Learned estimates of DFT results.

melt-quenched amorphous La-Si-Sc-O (cation ratio La:Si:Sc = 58:31:11) / ML-HSE06 (remark: a learned potential made the glass) / estimated electronic band gap taking tail states into account 5.44 eV
amorphous Si65La22Ta13 oxide / ML-r2SCAN (remark: a learned potential made the glass) / estimated electronic band gap taking tail states into account 4.23 eV
melt-quenched amorphous Mg-Si-Al-O (cation ratio Mg:Si:Al = 54:32:14) / ML-r2SCAN (remark: a learned potential made the glass) / estimated electronic band gap taking tail states into account 4.09 eV
amorphous As44Ta34Sr19Al3 oxide / ML-r2SCAN (remark: a learned potential made the glass) / estimated electronic band gap taking tail states into account 3.67 eV
melt-quenched amorphous Si₃₀.₂Ta₃.₇Ti₂.₉O₃₈.₅N₂₄.₆ / ML-HSE06 (remark: a learned potential made the glass) / estimated electronic band gap taking tail states into account 3.12 eV
melt-quenched amorphous Si-Al-Y-O (cation ratio Si:Al:Y = 59:36:5) / ML-r2SCAN (remark: a learned potential made the glass) / estimated electronic band gap taking tail states into account 4.65 eV
melt-quenched amorphous Si₂₁.₂Y₁₃.₃Ti₄.₇O₃₈.₉N₂₁.₉ / ML-r2SCAN (remark: a learned potential made the glass) / estimated electronic band gap taking tail states into account 2.38 eV
melt-quenched amorphous Si-Y-La-Ti-O (cation ratio Si:Y:La:Ti = 62:16:16:6) / ML-r2SCAN (remark: a learned potential made the glass) / estimated electronic band gap taking tail states into account 3.74 eV
amorphous As23Ge20Te42S15 / ML-HSE06 (remark: a learned potential made the glass) / estimated E_gap (excl. tail states) 1.53 eV
amorphous Si76Co24 oxide / ML-HSE06 (remark: a learned potential made the glass) / estimated electronic band gap taking tail states into account 5.00 eV
amorphous Ga61Al35Sr4 oxynitride with 10% N / ML-r2SCAN (remark: a learned potential made the glass) / estimated electronic band gap taking tail states into account 2.96 eV
melt-quenched amorphous germanium-arsenic-selenium (8 at.% Ge, 56 at.% As and 36 at.% Se) / ML-HSE06 (remark: a learned potential made the glass) / estimated E_gap (excl. tail states) 1.92 eV